We used a machine-learned model to estimate what the named method would give for every value below; these are not calculations or measurements. Some random noise has been added.

The ML-r2SCAN value of the interfacial segregation energy (energy at the preferred interface site, taking the semiconductor interior as zero) for substitutional Te at the interface between V4As3 and Si(111) (remark: an idealized interface) is about -1.9 eV.
For the solute segregation energy (energy with the dopant at its preferred interface site less that with it in the semiconductor) of Ga on a host lattice site located at the Si(111)/Ni3Sn4 (relaxed from COD 2106093) boundary (remark: an idealized interface), ML-r2SCAN yields -0.8 eV.
For reference, the ML-r2SCAN segregation energy per atom (most stable interface position minus a position inside the semiconductor) for Te on a host lattice site at the Si(111) face beneath a layer of TiAl2 (remark: an idealized interface) is about -1.8 eV.
[ML-r2SCAN] The segregation energy (energy change on moving the dopant from inside the semiconductor to its most stable interface site) for an extra H atom between lattice sites placed at the Eu-on-SiGe(001) interface (remark: an idealized interface) is about -3.42 eV.
ML-r2SCAN energy of segregation (dopant at the optimal interface site minus dopant in the semiconductor) for Zn occupying one Ge site at the plane of contact between SrSi (relaxed from COD 1538529) and Ge(001) (remark: an idealized interface): about -1.1 eV.
